README: all listed values are machine-learned estimates of what the stated method would give and should not be cited as calculations or measurements. Some random noise has been added.

The dopant segregation energy (best interface site relative to the semiconductor interior, negative if the interface is preferred) obtained with surrogate r2SCAN meta-GGA for TaAl3 on Si (001) with interstitial Nb at the interface (remark: an idealized interface) is about -2.4 eV.
For As substituting for Si at the junction of Zr2Cu and Si (111) (remark: an idealized interface), surrogate r2SCAN meta-GGA gives the dopant segregation energy as about -1.01 eV.
With exchange and correlation described by surrogate r2SCAN meta-GGA, the energy of segregation (dopant at the optimal interface site minus dopant in the semiconductor) for C at a site normally held by Ge located at the Ge (111)/YRh5 boundary (remark: an idealized interface) is -1.2 eV.
Entry for ErSi on SiGe (001) with a substitutional Mg atom at the interface (remark: an idealized interface): surrogate r2SCAN meta-GGA segregation energy (final minus initial energy as the dopant leaves the semiconductor interior for the best interface site) = -1.73 eV.
Density functional theory with surrogate r2SCAN meta-GGA puts the interface segregation energy for the Pt interstitial at the boundary between Si (001) and a film of YRh (remark: an idealized interface) at -2.3 eV.
Evaluating the energy of segregation (dopant at the optimal interface site minus dopant in the semiconductor) for a single Ta interstitial at the plane of contact between TiAl (L10) and SiGe (110) (remark: an idealized interface) with surrogate r2SCAN meta-GGA gives -2.03 eV.
When an interface between a-Ho0.7Si0.3O1.41N0.16 and Ge (001) containing a single F interstitial (remark: an idealized interface; a learned potential made the glass) is treated with surrogate r2SCAN meta-GGA, the dopant segregation energy is -2.26 eV.
The entry for a single C atom replacing Si at the interface between LaC2 and Si (001) (remark: an idealized interface) records the surrogate r2SCAN meta-GGA dopant segregation energy (best interface site relative to the semiconductor interior, negative if the interface is preferred) as -0.8 eV.
Within the surrogate r2SCAN meta-GGA approximation, the minimum segregation energy (interface minus semiconductor interior, at the most favourable site) for the Be_Si substitutional defect where a-Ga0.9Al0.1O1.5 meets Si (001) (remark: an idealized interface; a learned potential made the glass) takes the value -0.52 eV.
What does surrogate r2SCAN meta-GGA give for the energy of segregation (dopant at the optimal interface site minus dopant in the semiconductor) of the Cu_i defect where VIr3 meets Ge (001) (remark: an idealized interface)? -1.3 eV.
Turning to one S atom in an interstitial position at the plane of contact between VIr (relaxed from COD 2310206) and Si (111) (remark: an idealized interface), the surrogate r2SCAN meta-GGA minimum segregation energy (interface minus semiconductor interior, at the most favourable site) amounts to -2.11 eV.
In the case of the WSi2 (MoSi2 type)/Ge (001) heterointerface hosting an interstitial Zr atom (remark: an idealized interface), the segregation energy from surrogate r2SCAN meta-GGA is -3.1 eV.
The table lists the surrogate r2SCAN meta-GGA dopant segregation energy (positive if the dopant prefers the semiconductor interior to every interface site) for the B-on-Ge substitution at an interface site in the WSi2/Ge (110) stack (remark: an idealized interface) as -0.2 eV.
The surrogate r2SCAN meta-GGA result for the segregation energy per dopant atom of N occupying one Si site in the interfacial region of La5Si3/SiGe (001) (remark: an idealized interface) is -3.5 eV.
[surrogate r2SCAN meta-GGA] The bulk-to-interface segregation energy for an extra Zr atom between lattice sites at the boundary between Si (111) and a film of ReSi (remark: an idealized interface) is -1.2 eV.
Surrogate r2SCAN meta-GGA puts the segregation energy per atom (most stable interface position minus a position inside the semiconductor) for an extra Hf atom between lattice sites in the interfacial region of a-Si0.9Ge0.1O2/Si (001) (remark: an idealized interface; a learned potential made the glass) at -1.9 eV.
